Source of all values: a machine-learned model estimating the named method's output, not calculations or measurements. Some random noise has been added.

System: Cd(0001) on β-YF3-type YF3(010) with Mg at a coverage of 0.82 ML where the two meet (remark: this method failed a lab check: a work of adhesion's change between two substrates); functional: ML-r2SCAN+rVV10; relaxed film-substrate work of separation: 0.53 J/m².
The short answer is that the ML-r2SCAN+rVV10 relaxed work of adhesion for the Rh(111)/rutile-type IrO2(110) interface after the addition of a sheet density of 1.7e14 Cl atoms per cm² (remark: this method has passed no lab check, and failed one on pairs that react) is 1.90 J/m².
The ML-r2SCAN+rVV10 prediction for the separation energy per unit area (after relaxation, impurity kept on the side that minimizes the energy) of the Na(110)/TaN-ended TaN(0001) (ε-TaN structure) interface with Cl at a coverage of 1/4 ML (remark: this method has passed no lab check, and failed one on pairs that react) is 2.0 J/m².
Modelling the Ag(111)/MoO2(010) (tugarinovite structure) boundary decorated with an amount of C equivalent to 2/3 ML (remark: not checked against measurements) with ML-r2SCAN, one finds that the relaxed work of separation is 0.2 J/m².
For reference, the ML-r2SCAN work of separation (relaxed, with the impurity staying on whichever surface gives the lower energy) for Al(111) in contact with calcium hexaboride-type YB6(111) across an interface containing 9.2e14 atoms/cm² of F (remark: not checked against measurements) is 0.72 J/m².
The ML-r2SCAN value of the interfacial work of separation (both surfaces relaxed, impurity retained by the one that binds it more strongly) for a layer of Sn(100) on a substrate of CuAl2-type Ni2B(101) with an amount of B equivalent to 3/4 ML sandwiched between them (remark: not checked against measurements) is about 1.2 J/m2.
Next is the Ti(0001)/Ti-ended Mn5Si3-type Ti5Si3(10-11) interface after the addition of 0.88 ML of C (remark: this method has passed no lab check, and failed one on pairs that react), where ML-r2SCAN+rVV10 puts the relaxed adhesion energy (work per area to split the interface, minimized over which surface keeps the impurity) at 3.8 J/m2.
For an overlayer of In(101) on Sr-ended SrVO3(001) (cubic perovskite structure) with N at 6.9 atoms per nm² at the buried interface (remark: not checked against measurements), the ML-r2SCAN relaxed separation work (lower of the values for leaving the impurity on the film or on the substrate) is 0.0 J/m2.
If ML-r2SCAN is used for Rh(111)/rock salt-type MgO(110) with 0.20 ML of H between film and substrate (remark: not checked against measurements), the resulting relaxed separation work is about 1.57 J/m².
Q: What is the ML-r2SCAN+rVV10 relaxed separation energy per unit area for an interface holding Zr at a dose of 4.1e14 cm^-2 between W(110) and TiSi-ended Ti5Si3(10-11) (Mn5Si3 structure) (remark: this method has passed no lab check, and failed one on pairs that react)? A: 3.77 J/m².
The relaxed work of separation that ML-r2SCAN assigns to the interface between Bi(0001) and AlN(10-10) (wurtzite structure) containing 4.6 atoms of Mg per square nanometre (remark: not checked against measurements) is 1.26 J/m².
If you need the relaxed separation work for a film of TiN(001) on Zr-ended aluminium diboride-type ZrB2(0001) with 12.5 atoms/nm² of B at the interface (remark: this method has passed no lab check, and failed one on pairs that react), ML-r2SCAN+rVV10 gives 3.62 J/m2.
Here the relaxed adhesion energy (work per area to split the interface, minimized over which surface keeps the impurity) for FeSi-type CoSi(110) coated with Cu(001), with 5.5 Si atoms per square nanometre at the boundary (remark: not checked against measurements) is given by ML-r2SCAN as 2.6 J/m2.
In the case of Ba(110) on B-ended VB2(0001) (aluminium diboride structure) with F at a coverage of 1.67 ML where the two meet (remark: this method has passed no lab check, and failed one on pairs that react), the separation energy per unit area (after relaxation, impurity kept on the side that minimizes the energy) from ML-r2SCAN+rVV10 is 2.90 J/m2.
Within the ML-r2SCAN+rVV10 approximation, the impurity-modified work of separation for Au(111) on ReO3(110) (rhenium trioxide structure) with 1/4 ML of Zr between them (remark: this method has passed no lab check, and failed one on pairs that react) takes the value about 1.5 J/m2.
